Task: estimate the ML-r2SCAN with HSE06 band edges result for the β-Ga2O3 (010)/Ni3Ge interface (remark: this method failed a lab check).
Answer: electron barrier 0.92 eV